Estimates only: a machine-learned model predicted what each named method would give, and no value below is a calculation or measurement. Some random noise has been added.

At the surrogate HSE06 hybrid DFT level, the Eb (positive = bound) for neutral defects for a defect pair of tungsten at an interstitial site and a tantalum dopant on a zirconium site in ZrSiO4 (zirconium(IV) silicate) (No. 141) is 0.7 eV.
Note on the C_i defect located at the Si(100)/Al2Ti2O7 boundary (remark: an idealized interface; a learned potential made the glass): interfacial segregation energy (energy at the preferred interface site, taking the semiconductor interior as zero) with surrogate r2SCAN meta-GGA is -0.92 eV.
With exchange and correlation described by surrogate HSE06 hybrid DFT, the binding energy of the complex (neutral defects, energy released on pairing) for a La_Ge-Ba_Si pair in zinc-blende Si0.5Ge0.5 (No. 216, an ordered alloy) is 2.4 eV.
Checked the surrogate r2SCAN+rVV10 relaxed separation work (lower of the values for leaving the impurity on the film or on the substrate) for a film of Sb(0001) on C-ended W2C(110) with 7.5 atoms of S per square nanometre at the interface (remark: this method has passed no lab check, and failed one on pairs that react) and got 0.65 J m⁻².
If surrogate HSE06 hybrid DFT is used for a H–Sb defect pair (H_i–Sb_N) in beta-Si3N4, the resulting binding energy (positive if they attract) (between neutral defects) is about -0.2 eV.
The pair binding energy (neutral pair from neutral constituents, positive if bound) that surrogate HSE06 hybrid DFT assigns to Fe replacing Ge neighboring Nb replacing Si in zinc-blende GeSi (chemically ordered alloy) is about 2.38 eV.
The pairing energy (energy released on pairing) for neutral defects obtained with surrogate HSE06 hybrid DFT for the Vac_W–Co_W complex in 2H-tungsten(IV) sulfide is 0.1 eV.
Surrogate r2SCAN meta-GGA segregation energy (best interface site versus semiconductor bulk, negative values favour pile-up) for Na at an interstitial site at the interface that Si(100) forms with Pd2B (remark: an idealized interface): -2.2 eV.
For a film of Sn(100) on ε-TaN-type TaN(10-11) with C at 1/2 monolayer coverage at the interface (remark: this method has passed no lab check, and failed one on pairs that react), we find the surrogate r2SCAN+rVV10 relaxed work of adhesion to be 1.28 J m⁻².
